Estimated by a model fitted to DFT

## Cmcm SrSn(010) on Pnma HfSi(001)
estimated r²SCAN+rVV10 results
work of separation W_sep: 1.09 J/m^2

## NbTe₂ (201̄)/NiSi₂ (111) junction
estimated r²SCAN+rVV10 results
work of separation W_sep: 0.81 J/m^2

## Be (0001)/trigonal Pr₂O₃ (011̄1) junction
estimated r²SCAN+rVV10 results
remark: this method failed a lab check: work of separation
work of separation W_sep: 1.46 J/m^2

## ZrTe (112̄0)/SnTe (100) junction
estimated r²SCAN+rVV10 results
remark: this method failed a lab check: work of separation
work of separation W_sep: 1.2 J/m^2

## CuAlSe₂ (110)/CdF₂ (110) junction
estimated r²SCAN+rVV10 results
work of separation W_sep: 1.44 J/m^2

## SrS (100)/NaLuS₂ (101̄4) junction
estimated r²SCAN+rVV10 results
work of separation W_sep: 0.44 J/m^2

## I4/mmm In(001) on Pa-3 PtAs2(110)
estimated r²SCAN+rVV10 results
remark: this method failed a lab check: work of separation
work of separation W_sep: 1.82 J/m^2

## LaRh₂ (110)/Au (111) junction
estimated r²SCAN+rVV10 results
work of separation W_sep: 2.96 J/m^2

## P42/mnm SnO2(110) on Pmn21 Ag3PS4(100)
estimated r²SCAN+rVV10 results
work of separation W_sep: 0.85 J/m^2

## hexagonal Co (0001)/In (001) junction
estimated r²SCAN+rVV10 results
work of separation W_sep: 2.17 J/m^2

## TmMg (100)/RbF (100) junction
estimated r²SCAN+rVV10 results
remark: this method failed a lab check: work of separation
work of separation W_sep: 0.55 J/m^2

## Pnma ZrGe(001) on F-43m CdSe(110)
estimated r²SCAN+rVV10 results
remark: this method failed a lab check: work of separation
work of separation W_sep: 0.97 J/m^2

## TaN (101̄1) (P6̄2m)/Nb₃Au (110) junction
estimated r²SCAN+rVV10 results
work of separation W_sep: 4.31 J/m^2

## LaMg₂ (110)/HfMo₂ (110) junction
estimated r²SCAN+rVV10 results
work of separation W_sep: 2.9 J/m^2

## Li (111)/LaCd (111) junction
estimated r²SCAN+rVV10 results
work of separation W_sep: 1.46 J/m^2

## Ir(111) on W2C(111) (ζ-Fe2N structure)
estimated r²SCAN+rVV10 results
remark: this method has passed no lab check, and failed one on pairs that react
work of separation W_sep: 4.4 J/m^2

## Ca (111)/AlTi₄N₃ (0001) junction
estimated r²SCAN+rVV10 results
work of separation W_sep: 2.29 J/m^2

## LuRh₂ (111)/BaCO₃ (100) junction
estimated r²SCAN+rVV10 results
remark: this method failed a lab check: work of separation
work of separation W_sep: 1.44 J/m^2

## P-3m1 Sb2Te(0001) on I4/mcm TlInTe2(100)
estimated r²SCAN+rVV10 results
remark: this method failed a lab check: work of separation
work of separation W_sep: 0.27 J/m^2

## Pnma SrHfO3(010) on I-42d ZnGeAs2(100)
estimated r²SCAN+rVV10 results
work of separation W_sep: 1.24 J/m^2

## Ti₂O₃ (112̄0)/GeSe (100) junction
estimated r²SCAN+rVV10 results
remark: this method failed a lab check: work of separation
work of separation W_sep: 0.59 J/m^2

## Cmcm HfSi2(021) on P-3m1 Ag2F(01-11)
estimated r²SCAN+rVV10 results
work of separation W_sep: 1.77 J/m^2

## Fm-3m VN(100) on Fd-3m Ti2C(100)
estimated r²SCAN+rVV10 results
work of separation W_sep: 2.27 J/m^2

## tetragonal MoO₂ (100)/ZrRh₃ (111) junction
estimated r²SCAN+rVV10 results
work of separation W_sep: 2.84 J/m^2

## Mo₂GaC (101̄0)/PtO₂ (110) junction
estimated r²SCAN+rVV10 results
remark: this method failed a lab check: work of separation
work of separation W_sep: 2.65 J/m^2

## Sc₂Se₃ (001)/RbI (110) junction
estimated r²SCAN+rVV10 results
work of separation W_sep: 0.5 J/m^2

## Cu₃Al (100)/Ti₂O₃ (0001) junction
estimated r²SCAN+rVV10 results
work of separation W_sep: 2.06 J/m^2

## BaMoO₃ (100)/TiGa₃ (112) junction
estimated r²SCAN+rVV10 results
work of separation W_sep: 2.02 J/m^2

## V₅Si₃ (100)/BaS (100) junction
estimated r²SCAN+rVV10 results
remark: this method failed a lab check: work of separation
work of separation W_sep: 1.67 J/m^2

## Pnma Pt2Ge3(201) on Fm-3m Cs2PtCl6(110)
estimated r²SCAN+rVV10 results
remark: this method failed a lab check: work of separation
work of separation W_sep: 0.44 J/m^2

## YScO₃ (110)/BiTaO₄ (010) junction
estimated r²SCAN+rVV10 results
work of separation W_sep: 1.25 J/m^2

## W₅Si₃ (110)/AlTi₄N₃ (0001) junction
estimated r²SCAN+rVV10 results
work of separation W_sep: 5.3 J/m^2